ML estimates (not first-principles results).

LaBiZr2O7 [Cc], temperature: 300
functional: ML-r2SCAN
lattice contribution to the thermal conductivity at room temperature (directional average, single isotope per element, r2SCAN + BTE): 1.07 W/(m·K)

Cu13Ga2 [C2/m]
functional: ML-r2SCAN
shear modulus: 48.3 GPa

amorphous Si53La28Mg13Y6 oxide
functional: ML-r2SCAN
remark: a learned potential made the glass
formation energy: -3.24 eV atom⁻¹

Ti2Ag [Pnnm]
functional: ML-r2SCAN
remark: without LO-TO splitting
highest-frequency Γ mode without LO–TO splitting: 282 1/cm

RbNa2BO3 [Pmmn], substitutional chlorine impurity at the oxygen site
functional: ML-HSE06
remark: further charges may be stable
(0/-) CTL above the VBM: 4.44 eV

Sr14In3Co2Si9 [P6/mmm]
functional: ML-r2SCAN
predicted Eg: 0.00 eV

potassium zinc pyrophosphate [P-42_1m], (001)-oriented surface
functional: ML-r2SCAN+U
ionization potential: 4.27 eV

Cs3(CO3)Cl [R-3c], Cl vacancy
functional: ML-DD-RSH-CAM
remark: further charges may be stable
(+/0) CTL above the VBM: 5.65 eV

bilayer of Mg2In2S5
functional: ML-r2SCAN+rVV10
remark: this method failed a lab check
work of separation W_sep: 0.325 J/m^2

non-crystalline Ge–Se–S (27 at.% Ge, 55 at.% Se and 18 at.% S)
functional: ML-r2SCAN+rVV10
remark: a learned potential made the glass
formation energy: -0.17 eV atom⁻¹

CsCr(GeO3)2 [P1]
functional: ML-r2SCAN+U
remark: without LO-TO splitting
highest-frequency Γ mode without LO–TO splitting: 847 1/cm

CoGaS3 [P321]
functional: ML-r2SCAN+rVV10
remark: without LO-TO splitting
highest-frequency Γ mode without LO–TO splitting: 424 1/cm

MgPd2Cu2 [C2/m], Cu/Pd site exchange, charge: 0
functional: ML-r2SCAN
formation energy of a close antisite pair: 0.07 eV

Cu2ZnSiSe4 [Pmn21], Se vacancy, in the growth that favours it most
functional: ML-r2SCAN with HSE06 band edges
remark: further charges may be stable
defect formation energy at mid-gap: 2.20 eV

Na3NdBi [P4/nmm]
functional: ML-r2SCAN
bulk modulus K: 19.1 GPa

Zr [P63/mmc], dilute Sb solute
functional: ML-r2SCAN
enthalpy of dissolution of the solute from its elemental form: -1.50 eV

Ba6Bi2AsN [P2_1/c]
functional: ML-r2SCAN+rVV10
electron effective mass: 0.270 m_e

Li2C5O5·2H2O [C2/c]
functional: ML-HSE06
predicted Eg: 3.25 eV

ScInSe2 [P6_3/mmc], (10-10)-oriented surface
functional: ML-r2SCAN+rVV10
specific surface energy: 0.50 J/m^2

a-Mo–Si (81 at.% Mo and 19 at.% Si)
functional: ML-r2SCAN
remark: a learned potential made the glass
gravimetric density: 8.97 g cm⁻³

Ba4BiSbO8 [Cmmm], (201) surface
functional: ML-r2SCAN
ionization potential: 3.50 eV

strontium peroxide [C2/c], hydrogen in an interstitial position
functional: ML-HSE06
remark: further charges may be stable
(0/-) CTL above the VBM: 1.36 eV

Sc7AlMo7WN24 [P-3m1]
functional: ML-r2SCAN
electron effective mass: 1.09 m_e

Zr3NbRu4Ti8 [Pm]
functional: ML-r2SCAN
enthalpy of formation: -0.38 eV atom⁻¹

Mg2NH [I4_1/amd], (100)-oriented surface, from the bulk band edges
functional: ML-r2SCAN
ionization potential: 4.40 eV

MgBe3Se4 [P-4m2]
functional: ML-G0W0 with spin-orbit coupling
predicted Eg: 4.13 eV

Pr5Th3C8 [R-3m]
functional: ML-r2SCAN
enthalpy of formation: -0.23 eV atom⁻¹

Ir3Fe8 [R-3], (01-15)-oriented surface
functional: ML-r2SCAN+rVV10
electron work function: 4.56 eV

interface of In0.5625Al0.1875Ga0.25As with ZnSe grown on InP(001)
functional: ML-HSE06 with spin–orbit coupling
remark: this method failed a lab check
conduction band offset ΔEc (positive if lower in In0.5625Al0.1875Ga0.25As): 0.41 eV

VZnAu14 [P4/mmm]
functional: ML-r2SCAN
predicted Eg: 0.00 eV

a-WFe (atomic ratio W:Fe = 60:40)
functional: ML-r2SCAN
remark: a learned potential made the glass
formation energy: 0.38 eV atom⁻¹

ClIn3Se4 [Cc], interstitial In
functional: ML-HSE06
remark: further charges may be stable
(+/0) CTL above the VBM: 1.65 eV